Estimates, from a fitted model

Columns: ML-estimated band gap [eV]; ML-estimated bulk modulus B [gigapascals]; ML-estimated Debye temperature θ_D [K]; ML-estimated dielectric constant; ML-estimated coefficient of thermal conductivity [W/m·K]
CuP2Ba is 1.1 62 323 16.6 2.35
YSBO2 (Cmc21) is 4.1 60 325 8.9 5.1
HgRbSe3Tl is 1.6 20 126 13.6 0.377
MgCuS2 is 1.5 70 317 10.0 3.52
Cd0.01Pb0.99S (Fm-3m) is 0.42 54 186 207 2.15
Cd0.24Zn0.76S is 3.2 72 304 8.5 5.7
YZrAgS4 is 1.8 72 252 18.7 1.42
K10Zn4Si4Se17 is 3.0 22 190 7.8 0.78
PdP1.84Ga0.16 (P21/c) is 0.72 120 401 17.8 5.7
Sb0.99InN0.01 is 0.13 47 203 16.9 8.7
Sb0.98Nb0.02SBr is 2.1 22 163 55 1.01
NiAs1.9V0.1O6 is 3.2 150 568 10.3 9.3
Mg2CdAs2 (Cm) is 1.1 54 281 22.1 2.00
SIBr is 2.2 11 119 6.7 1.10
Ge2Te3 is 1.0 24 149 19.5 3.29
Mn2H6IC6N9 is 3.8 18 251 5.0 2.20